Estimates for ideal, clean interfaces

film of cubic Ag(110) on orthorhombic ZrO2(110)
functional: ML-predicted r2SCAN+rVV10
remark: this method failed a lab check: work of separation
ideal work of separation (W_sep): 0.99 J m⁻²

P63/mmc PtSb(10-11) on I4/mmm ZrAl3(001)
functional: ML-predicted r2SCAN+rVV10
ideal work of separation (W_sep): 3.44 J m⁻²

P-31m Ta2N(10-10) on Fm-3m YB12(110)
functional: ML-predicted r2SCAN+rVV10
ideal work of separation (W_sep): 4.5 J m⁻²

film of cubic InAs(111)A on cubic PbSe(111)
functional: ML-predicted r2SCAN+rVV10
ideal work of separation (W_sep): 0.68 J m⁻²

film of hexagonal ThNi2(10-10) on cubic CaF2(110)
functional: ML-predicted r2SCAN+rVV10
remark: this method failed a lab check: work of separation
ideal work of separation (W_sep): 1.17 J m⁻²

film of hexagonal MnAs(10-10) on cubic Co3O4(100)
functional: ML-predicted r2SCAN+rVV10
remark: this method failed a lab check: work of separation
ideal work of separation (W_sep): 2.36 J m⁻²

film of cubic Ca2Nb2O7(110) on tetragonal CuAlS2(110)
functional: ML-predicted r2SCAN+rVV10
ideal work of separation (W_sep): 0.88 J m⁻²

Fd-3m LuRh2(100) on I41md NbP(001)
functional: ML-predicted r2SCAN+rVV10
ideal work of separation (W_sep): 4.3 J m⁻²

film of cubic LaSn3(111) on rhombohedral Bi2Te3(0001)
functional: ML-predicted r2SCAN+rVV10
remark: this method failed a lab check: work of separation
ideal work of separation (W_sep): 0.51 J m⁻²

film of cubic BaS(100) on orthorhombic BiCuS2(001)
functional: ML-predicted r2SCAN+rVV10
ideal work of separation (W_sep): 0.56 J m⁻²

film of cubic Mo3Al2C(100) on monoclinic HgCdO2(11-1)
functional: ML-predicted r2SCAN+rVV10
remark: this method failed a lab check: work of separation
ideal work of separation (W_sep): 3.02 J m⁻²

film of hexagonal NbN(10-10) on cubic ZrRh3(100)
functional: ML-predicted r2SCAN+rVV10
ideal work of separation (W_sep): 3.39 J m⁻²

P4/mmm TaRu(101) on P4/nmm BaHI(001)
functional: ML-predicted r2SCAN+rVV10
remark: this method failed a lab check: work of separation
ideal work of separation (W_sep): 0.7 J m⁻²

film of orthorhombic WTe2(001) on orthorhombic Sc2S3(001)
functional: ML-predicted r2SCAN+rVV10
remark: this method failed a lab check: work of separation
ideal work of separation (W_sep): 0.37 J m⁻²

film of hexagonal Hf5Al3N(10-10) on orthorhombic BaAu2P4(001)
functional: ML-predicted r2SCAN+rVV10
remark: this method failed a lab check: work of separation
ideal work of separation (W_sep): 2.84 J m⁻²

film of cubic NbO(100) on rhombohedral Ni3S2(10-11)
functional: ML-predicted r2SCAN+rVV10
ideal work of separation (W_sep): 2.87 J m⁻²